Estimated by a model fitted to DFT

| Crystal | Space group | Case | Theory | Remark | Result |
|---|---|---|---|---|---|
| InGaAs2 | P-4m2 | W migration by the interstitial mechanism, ordered zinc-blende, charge +2 | surrogate DFT (r2SCAN) | - | migration barrier 0.91 eV |
| c-BAs | - | Ba$_{B}$-Ga$_{B}$ pair | surrogate hybrid DFT (HSE06) | - | binding energy (positive if they attract) (Ba_B(0) + Ga_B(0) → Ba_B–Ga_B(0)) 0.15 eV |
| β-Ga2O3 | C2/m | W on Ga's site next to interstitial Li | surrogate hybrid DFT (HSE06) | shallow levels aren't counted | transition level above valence band (+4/+3) 1.48 eV |
| monoclinic HfO2 | P21/c | Ta on Hf's site next to W on Hf's site | ML-estimated hybrid DFT (HSE06) | - | binding energy (positive if they attract) (Ta_Hf(0) + W_Hf(0) → Ta_Hf–W_Hf(0)) 0.11 eV |
| β-Si$_3$N$_4$ | - | Na$_{Si}$-H$_{i}$ pair | ML-estimated hybrid DFT (HSE06) | shallow levels aren't counted | transition level below conduction band (-2/-4) 0.34 eV |
| 4H-SiC | - | Te$_{C}$-Ni$_{i}$ pair | ML-estimated hybrid DFT (HSE06) | - | binding energy (positive if they attract) (Te_C(+1) + Ni_i(0) → Te_C–Ni_i(+1)) 0.84 eV |
| zinc-blende AlAs | #216 | Mg$_{Al}$-Ni$_{i}$ pair | surrogate hybrid DFT (HSE06) | - | binding energy (positive if they attract) (Mg_Al(-1) + Ni_i(+2) → Mg_Al–Ni_i(+1)) 1 eV |
| zircon-type HfSiO$_4$ | - | Nb$_{Hf}$-Nb$_{Hf}$ pair | ML-predicted hybrid DFT (HSE06) | - | binding energy (positive if they attract) (Nb_Hf(0) + Nb_Hf(+1) → Nb_Hf–Nb_Hf(+1)) 0.1 eV |
| cubic MgO | #225 | I$_{O}$-Co$_{i}$ pair | ML-predicted hybrid DFT (HSE06) | shallow levels aren't counted | transition level above valence band (+4/+3) 0.76 eV |
| diamond-cubic Ge | #227 | Cl$_{Ge}$-F$_{i}$ pair | ML-estimated hybrid DFT (HSE06) | shallow levels aren't counted | transition level below conduction band (+2/0) 0.22 eV |
| cubic Cu$_2$O | #224 | Mg$_{Cu}$-Fe$_{i}$ pair | ML-estimated hybrid DFT (HSE06) | - | binding energy (positive if they attract) (between neutral defects) 0.74 eV |
| rhombohedral perovskite LaAlO$_3$ | - | Si$_{La}$-Ti$_{La}$ pair | estimated hybrid DFT (HSE06) | - | binding energy (positive if they attract) (Si_La(-1) + Ti_La(-1) → Si_La–Ti_La(-2)) 0.51 eV |
| rutile SnO$_2$ | - | Mg$_{Sn}$-Mg$_{Sn}$ pair | ML-predicted hybrid DFT (HSE06) | shallow levels aren't counted | transition level above valence band (0/-1) 1.13 eV |
| m-ZrO$_2$ | - | As$_{Zr}$-H$_{i}$ pair | surrogate hybrid DFT (HSE06) | shallow levels aren't counted | transition level above valence band (-2/-4) 4.85 eV |
| diamond (C) | - | Cl$_{i}$-Li$_{i}$ pair | ML-predicted hybrid DFT (HSE06) | shallow levels aren't counted | transition level above valence band (0/-1) 5.14 eV |
| α-quartz GeO$_2$ | #152 | S$_{O}$-Si$_{Ge}$ pair | surrogate hybrid DFT (HSE06) | - | binding energy (positive if they attract) (S_O(+2) + Si_Ge(0) + 2 h⁺ → S_O–Si_Ge(+4)) -0.08 eV |